Surrogate-model predictions

[ML-predicted r2SCAN+rVV10] cubic LuMg(100)/rhombohedral CdCl2(0001) (remark: this method failed a lab check: work of separation): separation work = 1.95 J m⁻²
[ML-predicted r2SCAN+rVV10] tetragonal TaAs(001)/tetragonal Zr3GeO8(001) (remark: this method failed a lab check: work of separation): separation work = 1.23 J m⁻²
[ML-predicted r2SCAN+rVV10] Pnma SrRuO3(100) on P42/nmc HfO2(001) (remark: this method failed a lab check: work of separation): separation work = 1.35 J m⁻²
[ML-predicted r2SCAN+rVV10] hexagonal NbN(10-10)/orthorhombic Al4CO4(010) (remark: this method failed a lab check: work of separation): separation work = 1.24 J m⁻²
[ML-predicted r2SCAN+rVV10] cubic Ag(100)/orthorhombic Rb2PtS2(001) (remark: this method failed a lab check: work of separation): separation work = 0.42 J m⁻²
[ML-predicted r2SCAN+rVV10] cubic GdSb(100)/hexagonal CoSn(0001): separation work = 2.23 J m⁻²
[ML-predicted r2SCAN+rVV10] cubic Ag(110)/cubic Pt(100): separation work = 3.33 J m⁻²
[ML-predicted r2SCAN+rVV10] tetragonal Ti5Te4(110)/tetragonal Ir3Si(001): separation work = 2.51 J m⁻²
[ML-predicted r2SCAN+rVV10] orthorhombic AgCd2GaS4(100)/cubic CdO(100): separation work = 0.82 J m⁻²
[ML-predicted r2SCAN+rVV10] cubic CoAl(110)/hexagonal Ho(0001): separation work = 3.35 J m⁻²
[ML-predicted r2SCAN+rVV10] orthorhombic CrB(111)/tetragonal Nb3B2(110): separation work = 4.77 J m⁻²
[ML-predicted r2SCAN+rVV10] K(110) on a ZrSiO4(101) substrate (remark: this method failed a lab check: a work of adhesion's change between two substrates): ideal work of separation (W_sep) = 0.89 J m⁻²